Estimates, from a fitted model

Columns: ML-estimated band-gap energy [electron volts]; ML-estimated atomic volume [Å³ per atom]; ML-estimated highest phonon frequency [cm⁻¹]; ML-estimated shear modulus [GPa]
Cu1.88Ni0.12P2O7: 3.03, 11.00, 1207, 44.4
CoCrSb0.3O1.7 (space group #166): 1.00, 11.40, 600, 63
NaTbBaTe3: 2.06, 34.4, 161, 17.3
Cs4Si2Hg3Pb3S12: 2.34, 29.1, 548, 10.7
Ba0.75Sr0.25MnPF: 1.26, 20.5, 332, 32.0
K2Ga2GeSe6: 2.31, 28.3, 322, 11.8
CsYCdTe3: 1.82, 37.0, 179, 11.8
Mg2SnSe4: 1.77, 25.0, 301, 22.5
HoFe0.6Cr0.4O3: 1.89, 11.22, 677, 87
Ga2NSb: 0.71, 18.59, 593, 44.0
Ti0.99H0.01O2: 3.19, 10.66, 858, 102
MnBa2O4: 1.39, 15.75, 636, 45.7
Sr3In0.99Ga0.01As3: 1.00, 29.2, 216, 25.9
Ag2.98Na0.02SeNO3: 2.01, 15.08, 832, 9.8
AlCu2InS4: 2.27, 19.79, 446, 30.1
P2H4.5O13.5WC6Cl4: 2.39, 15.24, 2893, 7.6